Formula & Space group & Functional & Remark & Result \\
\hline
Pt$_8$Y$_9$Ca$_4$Sr$_3$ & P$\bar{6}$2m, #189 & ML-DFT-r2SCAN & - & absorption cross section per unit volume of a small sphere in water from 700 to 1350 nm 6.23 μm²/μm³ \\
Eu$_2$Fe & Fm$\bar{3}$m, #225 & ML-DFT-r2SCAN & - & position of the lowest plasmon resonance 8.7 eV \\
RbCa2BiS5 & Immm & ML-DFT-r2SCAN & - & ΔE$_f$ with SOC -1.36 eV per atom \\
Nb–Al–O glass (23.3 at.% Nb, 7.4 at.% Al and 69.3 at.% O) & - & ML-r2SCAN+rVV10 & a learned potential made the glass & average cation coordination number 5.26 \\